Estimates, from a fitted model

Columns: ML-estimated energy gap [electron-volts]; ML-estimated bulk modulus [GPa]; ML-estimated formation enthalpy [eV/atom]; ML-estimated elastic modulus [GPa]; ML-estimated α_L [10⁻⁶/K]
Cs₂SrTa₄N₁₄ | 1.9 83 -0.60 120 12.9
InAs₀.₃₁Sb₀.₆₉ | 0.12 51 -0.19 60 4.8
Ga0.88In0.12As0.134Sb0.866 | 0.60 58 -0.22 78 6.7
CdMo0.05S0.95F0.06 [P63mc] | 2.3 59 -0.76 49 6.3
CuH₂C₂N₄ | 2.9 20.0 0.22 25 23.0
NaP₂CuSb₈ | 0.52 42.1 -0.08 50 14.7
CdS₀.₅O₀.₅ | 1.9 77 -1.02 52 4.8
Ca₀.₇Mn₀.₃SiN₂ | 3.4 152 -1.37 210 5.6